Estimates, from a fitted model

# ML-estimated formation enthalpy [eV/atom]; ML-estimated melting point [K]
HO4Re | -1.43 507
S2SiH4O10 | -1.62 572
ClInO | -1.70 1362
In1.9Ga0.1O3 | -1.92 2013
AuBrS | -0.11 538
Hg2I5K | -0.64 520
O7RuSSe2 | -1.02 786
iron(III) iodide (FeI3) (No. 14) | -0.30 597
As2Cu | -0.07 863
Tm0.98Dy0.02Pt2 | -1.04 2384
Ca3Ga4Pt8 | -0.81 1592
Mn0.87Ni0.13O | -1.91 1876
MoNa8O8 | -1.85 1094
Eu3Ni (No. 140) | -0.17 861
SbSe | -0.23 886
CsF9Nb3P3Sr | -2.75 1060